Values estimated by a neural network for possibly hypothetical materials:

We ran ML-r2SCAN on monoclinic Ba₅YO₆ [C2/m] and found that its elastic modulus c13 is 58 GPa.
We ran ML-r2SCAN shifted to the HSE06 gap + SOC on hexagonal AgYTeSe [P6₃mc] and found that its long-wavelength birefringence is 0.050.